Surrogate-model predictions

[ML-estimated r2SCAN+rVV10] NdMg2(111)/1T'-MoTe2(001) interface: work of separation = 1.55 J/m²
[ML-estimated r2SCAN+rVV10] Ta4AlC3(0001)/PdCu3(100) interface: work of separation = 4.6 J/m²
[ML-estimated r2SCAN+rVV10] FePt(001)/AgAlS2(110) interface (remark: this method failed a lab check: work of separation): work of separation = 2.22 J/m²
[ML-estimated r2SCAN+rVV10] P42/mnm IrO2(110) on Im-3m K(110): work of separation = 1.87 J/m²